Neural-network predictions for known or invented materials (not calculations):

Sr2CoNbO6 [Amm2] | ML-DFT (r2SCAN) | αh 3.7
Mg₄OTe₃ [Pmm2, No. 25] | ML-DFT (r2SCAN) | shear sound velocity 2.00 km s⁻¹
S₁₆SrTi₈ [P-3m1, No. 164] | ML-r2SCAN+rVV10 | solar absorptivity of the opaque material 65.8 %
Zr₃GeO₈(101) (I-42m)/LaAlO₃(01-12) (R-3c), lattice match 3 | ML-r2SCAN+rVV10 | interface dipole (ID) 1.22 eV